crystal  symmetry  case  method  isotopically pure lattice thermal conductivity [W/(m K)]
Li₆Lu₉Au₃O₂₂  P-1  at a temperature of 300 K  ML-r2SCAN meta-GGA  4
orthorhombic gadolinium manganite  -  at a temperature of 300 K  ML-r2SCAN+U  6